crystalline Ti3WN4/a-HfO2 by ML-r²SCAN (remark: a learned potential made the glass; this method failed a lab check) -> effective work function 3.70 eV
Pt3BSn [Cmmm], (130) surface by ML-r²SCAN -> surface energy 0.88 J/m2